# Output of a DFT surrogate for real and hypothetical materials

compound & symmetry & theory & me* [m_0] \\
\hline
Cs₂SrCeO₄ & #10 & ML-r²SCAN & 16.7 \\